ML estimates for materials that may not exist (not simulated directly).

KGdN4H8 [C2/c, monoclinic] was studied in ML-r²SCAN, where its distance to the next conduction band of its spin equals 0.73 eV.
Mn8O21 [P-1, triclinic] was studied in ML-r2SCAN+U, where its distance to the next conduction band of its spin equals 0.04 eV.
lead hexaferrite (PbFe12O19) was studied in ML-r2SCAN+U, where its distance to the next conduction band of its spin equals 0.00 eV.
Within ML-r2SCAN+rVV10, PuMgCl6 [R-3, rhombohedral] is found to have a distance to the next conduction band of its spin of 0.06 eV.
OsRbH2Cl8 [P-1, triclinic] was studied in ML-r2SCAN+rVV10, where its distance to the next conduction band of its spin equals 0.04 eV.
BaAlFe2Bi2O8 [Ccce] was studied in ML-r2SCAN+U, where its distance to the next conduction band of its spin equals 0.11 eV.
RuCaF6 [P-31c, trigonal] was studied in ML-r²SCAN, where its distance to the next conduction band of its spin equals 0.00 eV.
GaMnYO5 [Pbam, orthorhombic] was studied in ML-r2SCAN+U, where its distance to the next conduction band of its spin equals 0.01 eV.